Crystal, Space group, Theory, E_f [eV/atom]
MoRa3O5, "P4/nmm, tetragonal", ML-r2SCAN+U, -2.59